Estimates for ideal, clean interfaces

Task: estimate the surrogate r2SCAN+rVV10 result for kagome CoSn (10-10) on a monoclinic PaOBr3 (10-1) substrate (remark: this method failed a lab check: work of separation).
Answer: work of separation 0.7 J/m²

Task: estimate the surrogate r2SCAN+rVV10 result for body-centered tetragonal In (110) on a cubic SiC2N4 (100) substrate (remark: this method failed a lab check: work of separation).
Answer: work of separation 0.7 J/m²

Task: estimate the surrogate r2SCAN+rVV10 result for Fddd TiSi2(111) on I41/amd YSi2(001).
Answer: work of separation 2 J/m²

Q: What does surrogate r2SCAN+rVV10 give for bcc Cr (100) on a cubic KBr (100) substrate (remark: this method failed a lab check: work of separation)?
A: The work of separation is 0.3 J/m².

Q: What does surrogate r2SCAN+rVV10 give for fcc Co (100) on a tetragonal XeIF7 (001) substrate (remark: this method failed a lab check: work of separation)?
A: The work of separation is 0.4 J/m².

Task: estimate the surrogate r2SCAN+rVV10 result for a film of Pb (111) on LiYF4 (101) (scheelite type) (remark: this method failed a lab check: a work of adhesion's change between two substrates).
Answer: work of separation 0.3 J/m²

Task: estimate the surrogate r2SCAN+rVV10 result for cubic LaNi2 (100) on a hexagonal CdSe (11-20) substrate (remark: this method failed a lab check: work of separation).
Answer: work of separation 2.1 J/m²

Q: What does surrogate r2SCAN+rVV10 give for hexagonal Re (0001) on a C40 TaGe2 (10-11) substrate?
A: The work of separation is 3.8 J/m².

Task: estimate the surrogate r2SCAN+rVV10 result for orthorhombic Y4C5 (100) on an orthorhombic V2MoO8 (010) substrate (remark: this method failed a lab check: work of separation).
Answer: work of separation 3.7 J/m²

Q: What does surrogate r2SCAN+rVV10 give for a film of Bi (0001) on NbN (110) (rock salt type) (remark: this method has passed no lab check, and failed one on pairs that react)?
A: The work of separation is 1.3 J/m².

Q: What does surrogate r2SCAN+rVV10 give for Fm-3m NbN(100) on Fm-3m NaCl(100) (remark: this method failed a lab check: work of separation)?
A: The work of separation is 0.4 J/m².

Task: estimate the surrogate r2SCAN+rVV10 result for Pnnm NiSb2(101) on F-43m ScPtSb(100) (remark: this method failed a lab check: work of separation).
Answer: work of separation 1.8 J/m²